Surrogate-model predictions

When a Cu–Ni defect pair (Cu_i–Ni_i) in α-aluminium oxide is calculated with ML-estimated hybrid DFT (HSE06), the binding energy (positive if they attract) (Cu_i(+1) + Ni_i(0) → Cu_i–Ni_i(+1)) is 0.57 eV. When a F–Li defect pair (F_S–Li_i) in tungstenite (tungsten disulphide) [P6_3/mmc, hexagonal] is calculated with ML-hybrid DFT (HSE06), the binding energy (positive if they attract) (between neutral defects) is 0.92 eV. We ran estimated hybrid DFT (HSE06) on Sb on Ge's site next to Ta on Ge's site in rutile GeO2 [P42/mnm] and found that its binding energy (positive if they attract) (between neutral defects) is -0.22 eV. When interstitial vanadium diffusion in indium(III) phosphide (+5 charge state) is calculated with surrogate DFT (r2SCAN), the migration barrier is 2.24 eV. We ran ML-estimated hybrid DFT (HSE06) on a C–Ta defect pair (C_N–Ta_Ga) in gallium(III) nitride and found that its binding energy (positive if they attract) (Fermi level at the conduction band's bottom) is 0.57 eV. When a Te–Be defect pair (Te_O–Be_i) in orthorhombic disilicon dinitride oxide [Cmc2_1, orthorhombic] is calculated with surrogate hybrid DFT (HSE06) (remark: shallow levels aren't counted), the transition level above valence band (+2/0) is 3.59 eV. We ran ML-predicted hybrid DFT (HSE06) on a N–Li defect pair (N_O–Li_i) in rhombohedral perovskite lanthanum aluminum oxide and found that its binding energy (positive if they attract) (N_O(-1) + Li_i(+1) → N_O–Li_i(0)) is 0.36 eV. When Li on Hf's site next to interstitial C in monoclinic HfO2 [P21/c] is calculated with ML-estimated hybrid DFT (HSE06), the binding energy (positive if they attract) (between neutral defects) is 7.93 eV.